TiIrIn (No. 12); ML-r²SCAN; formation energy: -0.63 eV/atom
Immm CsS(010) on Imma NiFe2O4(011) [spinel (111)]; ML-r2SCAN+rVV10 with HSE06 band edges; valence offset (film less substrate): 0.88 eV
melt-quenched amorphous La<sub>37.1</sub>Sn<sub>7.1</sub>O<sub>27.9</sub>N<sub>27.9</sub>; ML-r²SCAN (remark: a learned potential made the glass); static dielectric constant: 28.1
BaGd2Si2S8 (Pmc21); ML-r²SCAN; electronic permittivity by r2SCAN: 5.41
Mn2AlGa3S8 (C2221); ML-r²SCAN; mean electron effective mass: 0.82 m_e
Nd<sub>2</sub>Re<sub>3</sub>B<sub>6</sub> (No. 15), neutral rhenium vacancy, rhenium-rich environment; ML-r²SCAN; formation energy: 2.82 eV
Yb on AlGaSb2(001); ML-r²SCAN; interface energy: -2.09 J/m²
Y<sub>3</sub>Pa<sub>2</sub>Ru<sub>4</sub> (No. 139), (109)-oriented surface; ML-r²SCAN; surface energy: 1.26 J/m2
ZnBe<sub>5</sub>Te<sub>6</sub> (No. 156); ML-r2SCAN+rVV10; bulk modulus: 59 GPa
AgNbO<sub>3</sub>/SrZr<sub>x</sub>Sn<sub>1−x</sub>O<sub>3</sub> (x = 0.25) heterojunction, strained to SrZrO<sub>3</sub> (001); an ML model of a dielectric-dependent hybrid+SOC (remark: this method failed a lab check); electron barrier from the first layer into the second: 1.67 eV
Y<sub>2</sub>ZnBiGa (No. 36); ML-r2SCAN+rVV10; shear modulus: 45.6 GPa
SiCr/HfSiO<sub>4</sub>; ML-r²SCAN (remark: a learned potential made the glass; this method failed a lab check); effective work function: 4.39 eV
amorphous Ni65Si35 oxide; ML-r2SCAN+rVV10 (remark: a learned potential made the glass); density: 4.01 g/cm³
melt-quenched amorphous Y-Sr-Si-O (cation ratio Y:Sr:Si = 43:30:27); an ML model of a learned potential; density: 4.31 g/cm³
β-Ga2O3/β-In0.5Ga1.5O3 on β-Al0.5In0.25Ga1.25O3(−201); an ML model of a dielectric-dependent hybrid+SOC (remark: this method failed a lab check); hole barrier from the first layer into the second: -0.28 eV
CoHfTeO<sub>6</sub> (No. 149), neutral oxygen vacancy, oxygen-rich environment; ML-r²SCAN; formation energy: 2.85 eV
MgSi<sub>5</sub>P<sub>2</sub> (No. 115), (110)-oriented surface; ML-r2SCAN+rVV10; ionization energy: 4.93 eV
amorphous Al48Y27As25 oxide; ML-r²SCAN (remark: a learned potential made the glass); formation energy: -3.02 eV/atom
LaNiRh<sub>2</sub>N (No. 123); ML-r²SCAN; predicted band gap: 0.00 eV
Ag<sub>2</sub>MgSnS<sub>4</sub> (No. 82), nitrogen dopant on a sulfur site; ML-r2SCAN with HSE06 band edges (remark: further charges may be stable); transition level above valence band (0/-1): 0.85 eV
AlInSb<sub>2</sub>P<sub>2</sub> (No. 2), phosphorus vacancy, at the allowed chemical potentials that minimize its formation energy; ML-r2SCAN with HSE06 band edges (remark: further charges may be stable); formation energy with Fermi level in mid gap: 1.58 eV
amorphous In71Ni29 oxide; ML-r2SCAN+rVV10 (remark: a learned potential made the glass); Young's modulus: 106 GPa
melt-quenched amorphous Se-As-S-Ga-Sb (31 at.% As, 18 at.% S, 11 at.% Ga and 8 at.% Sb, balance Se); ML-r2SCAN+D3 (remark: a learned potential made the glass); formation energy: -0.19 eV/atom
melt-quenched amorphous S-Sb-As-Se (28 at.% Sb, 22 at.% As and 6 at.% Se, balance S); ML-r2SCAN+rVV10 (remark: a learned potential made the glass); formation energy: -0.11 eV/atom